These calculated values have been blurred a little, so none is exact

At the approximate r²SCAN level, F migration by the interstitial mechanism in Au (Fm-3m) (fcc) shows a migration barrier (in all three dimensions) of 0.37 eV.
According to approximate r²SCAN, migration of the germanium interstitial in corundum Al2O3 (q=0) has a migration barrier (within the (0 0 1) plane) of 2.04 eV.
At the approximate r²SCAN level, migration of the boron interstitial in zincblende ZnSe (q=+3) shows a migration barrier (in all three dimensions) of 0.66 eV.
At the approximate r²SCAN level, migration of the helium interstitial in hexagonal La2O3 (q=0) (remark: The lowest form's or the saddle's largest moves, in the smaller cell and then in HSE06, add up to over 0.8 Å, so HSE06's value is less sure) shows a migration barrier (within the (0 0 1) plane) of 1.21 eV.